Formula	Symmetry	Case	Method	Remark	Result
Cd3BeS4	I-42m	(101) surface, from the bulk band edges	ML-r²SCAN	-	E_vac − E_VBM 6.43 eV
(010) monoclinic Hg4Mg11Te16Tl2 surface	Cm	-	ML-r²SCAN	-	γ_surf 0.27 J m⁻²
amorphous Si4Ge8Al45Se43	-	-	ML-r²SCAN	a learned potential made the glass	static dielectric constant 10.8
monoclinic ordered Cs0.5K0.5BeH3	P21/c	-	ML-r²SCAN	-	effective mass of electrons 0.91 mₑ